Formula; Space group; Method; Hole density of states mass [m_e]
Ba7Hf3Zr3MnSe20; P-1, triclinic; ML-r2SCAN+rVV10; 2.66